compound	theory	remark	density [g/cm3]
non-crystalline In2O3–SiO2–Ga2O3 (36.8 mol% In2O3, 52.9 mol% SiO2, 10.3 mol% Ga2O3)	ML-r2SCAN+rVV10	a learned potential made the glass	5.0
amorphous silicon magnesium oxynitride (Mg/(Si+Mg) = 0.41, N/(N+O) = 0.5)	ML-r2SCAN+rVV10	a learned potential made the glass	2.9
a-Fe75Zr8B17 (at.%)	ML-DFT (r2SCAN)	a learned potential made the glass	7.3
non-crystalline In2O3–SiO2–WO3 (24.2 mol% In2O3, 46 mol% SiO2, 29.8 mol% WO3)	ML-r2SCAN+rVV10	a learned potential made the glass	5.0
non-crystalline Si0.62B0.38O0.06N1.17	ML-r2SCAN+rVV10	a learned potential made the glass	2.8
a-Fe67Si13B16P4 (at.%)	ML-DFT (r2SCAN)	a learned potential made the glass	6.8
non-crystalline Ta2O5–Al2O3–TiO2 (69.1 mol% Ta2O5, 12.7 mol% Al2O3, 18.2 mol% TiO2)	ML-r2SCAN+rVV10	a learned potential made the glass	6.8
a-Ca52W48 (at.%)	ML-DFT (r2SCAN)	a learned potential made the glass	6.1
amorphous Ga47Zn29Al24 oxide	ML-r2SCAN+rVV10	a learned potential made the glass	4.7
non-crystalline Al2O3–HfO2–BaO (61.3 mol% Al2O3, 29 mol% HfO2, 9.7 mol% BaO)	ML-r2SCAN+rVV10	a learned potential made the glass	4.7
non-crystalline SnO2-In2O3-ZnO (molar ratio 46.7:19.8:33.5)	ML-r2SCAN+rVV10	a learned potential made the glass	6.5
amorphous Zn44In34Sn22 oxide	ML-r2SCAN+rVV10	a learned potential made the glass	6.4
non-crystalline BaO–La2O3–ZrO2 (67.1 mol% BaO, 19.8 mol% La2O3, 13.2 mol% ZrO2)	ML-r2SCAN+rVV10	a learned potential made the glass	5.6
non-crystalline Ga3Te56Se41 (at.%)	ML-r2SCAN+rVV10	a learned potential made the glass	5.2
non-crystalline Si0.82Ca0.13B0.05O0.31N1.03	ML-r2SCAN+rVV10	a learned potential made the glass	2.9
non-crystalline Ge19Te57S24 (at.%)	ML-r2SCAN+rVV10	a learned potential made the glass	4.7